Estimated by a model fitted to DFT

| formula | symmetry | case | functional | remark | result |
|---|---|---|---|---|---|
| wurtzite ZnO | P63mc, No. 186 | molybdenum hopping between interstitial positions, q = +2 | ML-predicted HSE06 | - | migration barrier 1.05 eV |
| theta-Al2O3 | - | lanthanum substitutional on aluminum next to a lithium substitutional on aluminum | ML-predicted HSE06 | shallow levels aren't counted | transition level above valence band (+2/+1) 0.05 eV |
| zinc-blende GaAs | F-43m | Ca on Ga's site next to Mo on Ga's site | ML-HSE06 | shallow levels aren't counted | transition level above valence band (0/-1) 1.03 eV |
| tetragonal rutile SnO2 | - | boron substitutional on tin next to a calcium substitutional on tin | ML-predicted HSE06 | - | binding energy (positive if they attract) (B_Sn(-1) + Ca_Sn(-1) → B_Sn–Ca_Sn(-2)) 0.77 eV |
| zinc-blende SiC | - | arsenic substitutional on carbon next to potassium in an interstitial position | ML-predicted HSE06 | - | binding energy (positive if they attract) (As_C(+1) + K_i(+1) → As_C–K_i(+2)) -0.33 eV |
| wurtzite AlN | P63mc | interstitial H next to interstitial N | estimated HSE06 | - | binding energy (positive if they attract) (H_i(+1) + N_i(-1) → H_i–N_i(0)) 2.5 eV |
| ZrHfO4 | Pc, No. 7 | boron substitutional on hafnium next to a selenium substitutional on oxygen, an ordered alloy | surrogate HSE06 | - | binding energy (positive if they attract) (Fermi level at the host's own trapped hole's level) 4.25 eV |
| bixbyite Y2O3 | - | fluorine substitutional on oxygen next to manganese in an interstitial position | estimated HSE06 | - | binding energy (positive if they attract) (F_O(+1) + Mn_i(+2) → F_O–Mn_i(+3)) -0.55 eV |
| monoclinic ZrO2 | P21/c, No. 14 | selenium substitutional on oxygen next to lithium in an interstitial position | ML-estimated HSE06 | - | binding energy (positive if they attract) (between neutral defects) 0.31 eV |
| zinc-blende BAs | - | aluminum substitutional on boron next to a fluorine substitutional on arsenic | ML-HSE06 | - | binding energy (positive if they attract) (Al_B(0) + F_As(-2) → Al_B–F_As(-2)) 1.69 eV |
| rock-salt MgO | - | iron substitutional on magnesium next to a magnesium self-interstitial | ML-predicted HSE06 | shallow levels aren't counted | transition level above valence band (+3/+2) 2.02 eV |
| monoclinic HfO2 | P21/c | I on O's site next to Sr on Hf's site | ML-HSE06 | shallow levels aren't counted | transition level above valence band (+3/+1) 1.2 eV |
| wurtzite GaN | - | calcium substitutional on gallium next to a nickel substitutional on gallium | surrogate HSE06 | shallow levels aren't counted | transition level below conduction band (+1/0) 3 eV |
| zinc-blende SiGe | - | antimony substitutional on germanium next to a zinc substitutional on silicon, an ordered alloy | ML-HSE06 | - | binding energy (positive if they attract) (Sb_Ge(+1) + Zn_Si(-1) → Sb_Ge–Zn_Si(0)) 0.68 eV |
| Si2N2O | Cmc21 | F on N's site next to O on N's site | ML-estimated HSE06 | shallow levels aren't counted | transition level above valence band (+1/-1) 4.11 eV |
| tetragonal TiSrO3 | I4/mcm, No. 140 | gallium substitutional on oxygen next to a lanthanum substitutional on titanium | ML-HSE06 | - | binding energy (positive if they attract) (Ga_O(+3) + La_Ti(-1) → Ga_O–La_Ti(+2)) 0.45 eV |